Machine-learning estimates, not calculations

Formula & Space group & Case & Method & E_bind (energy released on pairing) for neutral defects [eV] \\
\hline
cubic Y2O3 & Ia-3 & B on Y's site next to Ge on Y's site & ML-estimated HSE06 hybrid DFT & 0.9 \\